These calculated values have been blurred a little, so none is exact

| Compound | Space group | System | Method | Remark | Result |
|---|---|---|---|---|---|
| hexagonal La2O3 | P-3m1 | Hf on La's site next to interstitial H | approximate HSE06 | a level of Hf_La–H_i(-1) may be missing; a level of Hf_La–H_i(-2) may be missing | -1/-2 thermodynamic level (from VBM) 5.21 eV |
| BN | F-43m | F migration by the vacancy mechanism, zinc-blende, on N's site, paired with a vacancy of N, charge +3 | approximate HSE06 | The guest and the vacancy have formal charges of one sign, so they may repel, and be kept together only by the definition | migration barrier (in all three dimensions) 6.13 eV |